These calculated values have been blurred a little, so none is exact.

We report the approximate DFT-HSE06 ΔEm ([0 0 1] direction) for Cl migration by the interstitial mechanism in ZrSiO4 (I41/amd, zircon-type, charge +1) as about 0.20 eV.
For diffusion of Ti-site Mg via Ti vacancies in rock-salt TiC (Fm3̄m) (remark: The search reached its limit of time before it had tried every likely hop, so a lower path is likelier than usual; In r2SCAN the search met a form with two or more host atoms on other elements' sites, 3.7 eV under the path's top; The C atoms round a vacancy of Ti can bond to each other in many ways, of which a search meets only some), the approximate DFT-r2SCAN 3D migration barrier is 6.46 eV.
The table lists the approximate DFT-HSE06 ΔEm ([0 1 0] direction) for As migration by the interstitial mechanism in Al2O3 (C2/m, θ-phase, charge -1) as about 0.3 eV.
The value we adopt for the approximate DFT-HSE06 3D migration barrier of Mnᵢ diffusion in bixbyite Y₂O₃ (Ia3̄, charge state +3, unpaired electrons: 4) (remark: r2SCAN's barrier changed by -0.33 eV from the smaller supercell to the larger, so it may not be converged in the cell's size) is about 0.99 eV.
The 3D migration barrier obtained with approximate DFT-r2SCAN for Zr migration by the interstitial mechanism in SiGe (F-43m, ordered zinc-blende, charge 0, unpaired electrons: 2) is 2.30 eV.
Turning to Fᵢ diffusion in diamond-cubic Si (Fd3̄m, charge state -1), the approximate DFT-HSE06 3D migration barrier amounts to about 0.36 eV.
Next is Auᵢ diffusion in rutile GeO₂ (P4₂/mnm, charge state +1), where approximate DFT-HSE06 puts the ΔEm ([0 0 1] direction) at 0.57 eV.
